| Compound | Symmetry | Theory | Zero-frequency electronic refractive index |
|---|---|---|---|
| RhCs₂F₆ | P3̄m1, trigonal | ML-r2SCAN shifted to the HSE06 gap | 1.63 |
| K2CdBr2F2 | R3m | ML-r2SCAN+rVV10 shifted to the HSE06 gap | 1.66 |
| NaCaCrF6 | P-31c | ML-r2SCAN+U shifted to the HSE06 gap | 1.440 |
| Co₃B₇O₁₃Br | Cmcm, orthorhombic | ML-r2SCAN+U shifted to the HSE06 gap | 1.78 |
| Al3Ga3SiGe2O15 | Pnma | ML-r2SCAN shifted to the HSE06 gap | 1.69 |
| YLaSrGeO₆ | C2/c, monoclinic | ML-r2SCAN shifted to the HSE06 gap | 1.91 |
| Gd2Sc3Po5Br5 | Pm | ML-r2SCAN shifted to the HSE06 gap+SOC | 2.93 |
| NaSr2Zn2As3 | R-3m | ML-r2SCAN shifted to the HSE06 gap | 3.03 |
| MgRbAsBr₆ | P312, trigonal | ML-r2SCAN+rVV10 shifted to the HSE06 gap | 2.02 |
| RbGeAsI6 | P312 | ML-r2SCAN+rVV10 shifted to the HSE06 gap | 2.45 |
| PdNa₂F₆ | P3̄1m, trigonal | ML-r2SCAN shifted to the HSE06 gap | 1.589 |
| AcHfTiAg3O7 | Cmcm | ML-r2SCAN shifted to the HSE06 gap | 2.21 |
| Co₂LiP₃O₁₀ | Pccm, orthorhombic | ML-r2SCAN+U shifted to the HSE06 gap | 1.66 |
| Rb₂NaAu₃C₆N₆ | P6₃/mmc, hexagonal | ML-r2SCAN shifted to the HSE06 gap | 1.83 |
| C₁₄H₉Cl₅N₂O₂ | P2₁, monoclinic | ML-r2SCAN+rVV10 shifted to the HSE06 gap | 1.78 |
| FrIBr2 | R-3m | ML-r2SCAN+rVV10 shifted to the HSE06 gap | 2.00 |